To the reader: each result here is what a machine-learned model estimates the named functional would give, not a calculation or measurement. Some random noise has been added.

The full dissociation energy (cost of separating the cluster into a vacancy and individual dopants, all neutral) obtained with ML-predicted HSE06 for a cluster of three Ga and one Al substituted next to a vacancy in germanium is 2.3 eV.
Note that the ML-predicted r2SCAN interface segregation energy for the Ir2Si/Si(111) interface with one vanadium atom in an interstitial position (remark: an idealized interface) is about -1.94 eV.
Within the ML-predicted HSE06 approximation, the neutral-state binding energy for θ-Al2O3 containing an extra C atom between lattice sites and interstitial S as nearest neighbours takes the value about 2.4 eV.
In ML-predicted HSE06, the pair binding energy (neutral charge states, negative if unbound) associated with an interstitial Li atom as a nearest neighbour of a vacant Sn site in rutile SnO2 is 4.9 eV.
Note that the ML-predicted HSE06 neutral binding energy (referenced to the two isolated neutral defects, positive if pairing is favoured) for the B_W substitutional defect directly beside an extra Ru atom on the monolayer in monolayer WS2 is 4.7 eV.
Here the interface segregation energy (lowest-energy interface site minus semiconductor bulk site) for a substitutional Zn atom at the interface of Rh on SiGe(001) (remark: an idealized interface) is given by ML-predicted r2SCAN as -0.9 eV.
When one Li atom in place of a host W atom adjacent to the Se monovacancy in monolayer WSe2 is treated with ML-predicted HSE06, the pair dissociation energy (energy needed to split the neutral pair into isolated neutral defects) is 1.2 eV.
Within ML-predicted HSE06, the neutral-pair binding energy (positive when the pair is more stable than its separate neutral parts) for an extra Sc atom on the monolayer with a single In atom replacing Te as its nearest neighbour in monolayer MoTe2 comes to 1.80 eV.
Density functional theory with ML-predicted r2SCAN puts the interfacial segregation energy for one Na atom in an interstitial position at the interface between WP2 (relaxed from COD 1537273) and Si(111) (remark: an idealized interface) at -2.2 eV.
For the film-substrate work of separation (including relaxation, with the impurity remaining on the surface where it is more stable) of Ru(0001)/baddeleyite-type ZrO2(-111) with a sheet density of 4.5e14 C atoms per cm² between film and substrate (remark: not checked against measurements), ML-predicted r2SCAN yields 0.86 J/m².
Within the ML-predicted r2SCAN approximation, the segregation energy (best interface site versus semiconductor bulk, negative values favour pile-up) for a single Nb interstitial at the interface of SiGe(001) with an overlayer of ScGe (CrB type) (remark: an idealized interface) takes the value -1.5 eV.
Checked the ML-predicted r2SCAN energy of segregation (dopant at the optimal interface site minus dopant in the semiconductor) for an interstitial W atom at an interface site in the amorphous La2O3/Ge(001) stack (remark: an idealized interface; a learned potential made the glass) and got -3.6 eV.
According to ML-predicted HSE06, the association energy (energy released on pairing, with all species neutral) for silicon with the Ga-on-Si substitution sitting right next to one S atom in an interstitial position equals 0.4 eV.
For substitutional Ga at an interface site in the BeAu/Si(001) stack (remark: an idealized interface), the ML-predicted r2SCAN segregation energy (negative when the best interface site is more stable than a site inside the semiconductor) is -1.3 eV.
